{"compound": "Sc2CrNiSbWO12", "space_group": "P-42m", "method": "ML-r²SCAN+U and HSE06", "ε(0)": 28.0}
{"compound": "GeO5RbSb", "space_group": "C2/c", "method": "ML-r²SCAN", "ε(0)": 8.8}
{"compound": "NpO8P2Sr", "space_group": "Cmce", "method": "ML-HSE", "ε(0)": 10.7}
{"compound": "O22PdPtSb8", "space_group": "P1", "method": "ML-r²SCAN+U and HSE06", "ε(0)": 11.9}
{"compound": "F6MgNa4", "space_group": "R-3c", "method": "ML-r²SCAN", "ε(0)": 6.52}
{"compound": "Ba3Bi2Ge2S14V3", "space_group": "R3", "method": "ML-r²SCAN+rVV10", "ε(0)": 17.7}
{"compound": "Sr2CoF6", "space_group": "I4/mmm", "method": "ML-r²SCAN+U and HSE06", "ε(0)": 12.0}
{"compound": "zinc(II) chloride (ZnCl2)", "space_group": "P41212", "method": "ML-r²SCAN", "ε(0)": 5.29}